4H-SiC(0001) with a RhPb2 overlayer; ML-r2SCAN; interface energy: 1.17 J/m²
glassy (La2O3)0.325(ZrO2)0.305(TiO2)0.278(SrO)0.093; ML-r2SCAN (remark: a learned potential made the glass); static dielectric constant: 23.4